{"formula": "Hf3Co2Au3", "sg": "P-62m, no. 189", "xc": "ML-r2SCAN", "log moment slope with log volume": 4.20}
{"formula": "Ba2Au2Ru", "sg": "C2/c, no. 15", "xc": "ML-r2SCAN", "rms Fermi velocity [×10⁵ m/s]": 2.93}
{"formula": "Tc(SO3)2", "sg": "P4_2/n, no. 86", "case": "at 300 kelvin", "xc": "ML-r²SCAN+U", "lattice thermal diffusivity [mm²/s]": 2.52}
{"formula": "Rb2Te2", "sg": "P6_3/mmc, no. 194", "case": "(10-12) slab, from the bulk band edges", "xc": "ML-r²SCAN+rVV10", "electron affinity [eV]": 2.43}
{"formula": "film of tetragonal AgInSe2(103) on rhombohedral LaCuO2(01-12)", "xc": "ML-r²SCAN+rVV10", "shortest distance across [Å]": 2.15}
{"formula": "Cr6CoCl10", "sg": "P-1, no. 2", "xc": "ML-r²SCAN+rVV10 and HSE06", "strongest infrared line [cm-1]": 276}
{"formula": "Sr3H5F", "sg": "Cmcm", "xc": "ML-r2SCAN", "distance to the next conduction band [eV]": 0.35}
{"formula": "film of tetragonal TeO2(101) on trigonal SrN2O6(11-20)", "xc": "ML-r²SCAN+rVV10", "shortest distance across [Å]": 2.39}